Estimates, from a fitted model

# ML-estimated enthalpy of formation from the elements [eV atom⁻¹]; ML-estimated highest phonon frequency [cm⁻¹]
MgSeO4 = -1.67 980
Na0.98Rb0.02ClO3 = -0.76 1000
BaSrAg2Te2Cl2 = -1.57 190
SrAg3 = -0.18 160
MnCe2O3 = -3.15 440
O9Ta5 = -2.78 730
KBrO2 = -0.82 730
Ba0.95Sr0.05FeO2.5 = -2.40 710